Machine-learning estimates, not calculations

| formula | space group | case | method | energy barrier for diffusion (excluding formation) [eV] |
|---|---|---|---|---|
| Sc2O3 | Ia-3 | O-site F with an adjacent O vacancy, q = +3, bixbyite | surrogate r2SCAN | 1.15 |